BaLaGe4N7 (P63mc), T/K = 300 by ML-DFT (r2SCAN) -> isotopically pure lattice thermal conductivity 4.0 W/(m K)
β-Al1.5In0.25Ga0.25O3/β-AlIn0.5Ga0.5O3 heterojunction, (−201) orientation, at the in-plane lattice constant of β-Al0.75Ga1.25O3 by an ML model of a dielectric-dependent hybrid + spin-orbit coupling (remark: this method failed a lab check) -> hole barrier from the first layer into the second -0.45 eV
a-Li0.63La0.27Ga0.1O0.782N0.059 by ML-r2SCAN+rVV10 (remark: a learned potential made the glass) -> density 4.53 g/cm³
(1-12)-oriented AgAuCl5 surface (P-1), from the bulk band edges by ML-DFT (r2SCAN) -> ionization potential 7.25 eV
amorphous 83.8B2O3-6.7Li2O-9.5SiO2 (mol%) by ML-r2SCAN+rVV10 (remark: a learned potential made the glass) -> density 2.05 g/cm³
Ga14FePd7O37 (C2/c), at 300 K by ML-r2SCAN+U -> isotopically pure lattice thermal conductivity 11.5 W/(m K)
Ga (010)/Mg-terminated KMgF3 (001) (cubic perovskite structure) interface by ML-r2SCAN+rVV10 with HSE06 band edges -> electron barrier 5.21 eV
Ag2In2S3Se (C2) by ML-r2SCAN and r2SCAN+rVV10 -> electronic permittivity 6.92
MgCo10SbAu3 (Pmmn), (011) surface by ML-r2SCAN+rVV10 -> surface energy 1.55 J/m²
Ruddlesden-Popper Ba2ZrS4 (001) covered by delafossite PtCoO2 (0001) by ML-r2SCAN+rVV10 with HSE06 band edges (remark: this method failed a lab check) -> electron barrier -0.74 eV
C15H16O4 (P21) by ML-r2SCAN and r2SCAN+rVV10 -> static dielectric constant 3.69
Pmc21 AlGaN2(100) [wurtzite (11-20)] on Pn-3m Cu2O(110) by ML-r2SCAN+rVV10 with HSE06 band edges -> valence offset (film less substrate) -0.91 eV
In0.3125Ga0.6875As0.0625Sb0.9375/GaAs0.5Sb0.5 heterojunction, (110) orientation, at the in-plane lattice constant of Al0.125Ga0.875Sb by ML-HSE06 + spin-orbit coupling (remark: this method failed a lab check) -> electron barrier from the first layer into the second -0.50 eV
KLa2CuS4 (Cmcm), (001) surface, from the bulk band edges by ML-hybrid DFT (HSE06) -> ionization potential 5.47 eV
KBaYMoO6 (R-3m), temperature: 300 by ML-DFT (r2SCAN) -> mean lattice thermal conductivity with one isotope of each element at 300 K by the Boltzmann equation in r2SCAN 2.05 W/(m K)
a-Si0.44Al0.38La0.18O0.86N0.573 by an ML model of a learned potential -> density 3.71 g/cm³
amorphous Si16Te61S23 by ML-r2SCAN with HSE06's shift (remark: a learned potential made the glass; this method failed a lab check) -> predicted Tauc gap 0.72 eV
β-Ga2O3 (001) contacted by Pd5In3 by ML-DFT (r2SCAN) -> interface energy 1.54 J/m²
LiZn2AlS4 (Pmn21), aluminum on the lithium site by ML-DD-RSH-CAM (remark: further charges may be stable) -> transition level above valence band (0/-1) 4.62 eV
monoclinic V2O5 (001) covered by cubic CsHgF3 (110) by ML-r2SCAN+rVV10 with HSE06 band edges -> valence offset (film less substrate) 1.67 eV
BP (110) contacted by Ru2P by ML-r2SCAN with HSE06 band edges (remark: this method failed a lab check) -> electron barrier 1.27 eV
ordered Y2In5Te1.5Se1.5 (Pm-3m) by ML-r2SCAN+rVV10 -> predicted band gap 0.00 eV
Ca3Au4Ga7 (C2/m) by ML-DFT (r2SCAN) -> bulk modulus 78 GPa
Fd-3m YNi2(111) on P63/mmc SrCuAs(10-10) by ML-r2SCAN+rVV10 with HSE06 band edges (remark: this method failed a lab check) -> electron barrier 0.59 eV
SiBCP (R3m) by ML-DFT (r2SCAN) -> mean electron effective mass 0.32 electron masses
largely disordered Ba3Ti/amorphous Al2O3 by ML-DFT (r2SCAN) (remark: a learned potential made the glass; this method failed a lab check) -> effective work function 3.15 eV
In0.125Ga0.875As0.6875P0.3125/AlAs on MgS0.4375Se0.5625(001) by ML-HSE06 + spin-orbit coupling (remark: this method failed a lab check) -> electron barrier from the first layer into the second 0.22 eV
CeThTi4Sn2Cl16 (I4/mmm) by ML-hybrid DFT (HSE06) -> predicted band gap 2.04 eV
barium diselenide (BaSe2) (C2/c), substitutional bromine impurity at the selenium site by ML-r2SCAN+rVV10 with HSE06 band edges (remark: further charges may be stable) -> transition level above valence band (+1/0) 0.79 eV
In0.5Ga0.5As0.9375Sb0.0625/In0.4375Al0.125Ga0.4375As heterojunction, (110) orientation, at the in-plane lattice constant of Ge by ML-HSE06 + spin-orbit coupling (remark: this method failed a lab check) -> hole barrier from the first layer into the second 0.22 eV
(010)-oriented Zn3Mo2O9 surface (P21/m), from the bulk band edges by ML-DFT (r2SCAN) -> ionization potential 7.30 eV
SrZr2Al2As4 (C2/c) by ML-DFT (r2SCAN) -> formation energy -0.96 eV per atom